Estimates, from a fitted model

# ML-estimated bulk modulus K [GPa]; ML-estimated Debye θ [K]; ML-estimated Vickers hardness [GPa]; ML-estimated formation enthalpy [eV/atom]; ML-estimated melting point T_m [K]
FeAu2C4N4: 22.2 197 2.27 0.37 618
LiSi2TiO6: 118 662 11.4 -3.08 1666
SmV0.75P0.25O4: 128 419 6.5 -3.20 1878
IrPbO3: 182 302 6.9 -1.02 1492
Ag3IO: 51 138 0.91 -0.27 925
BaNbAsO0.9F0.1: 87 258 5.3 -1.91 1834
ZnGe: 66 308 3.16 0.01 527
Ba0.42Ni4Sb4.9Sn7.1: 83 269 4.66 -0.27 995
Sr5Ni3: 22.4 165 1.36 -0.03 852
GdSi2Au1.75Zn0.25: 120 272 4.64 -0.59 1559
HfAlCo: 148 347 9.7 -0.54 1791
CeV2Cd2O9: 99 359 4.86 -2.44 1403
Tb2YCd2B12Os4: 204 457 14.9 -0.47 2154
NdPb4O12: 117 278 5.0 -1.29 1287
CeSb4P12Ru4Au2: 124 375 8.0 -0.47 1333
LaMn0.67Fe0.33O3: 141 422 8.5 -2.92 1943